Predictions of a model fitted to DFT for materials that may not exist

ML-r2SCAN run on trigonal Rh₃Mn₂Sb (0001) surface in P3̄m1, No. 164 finished: work function = 4.5 eV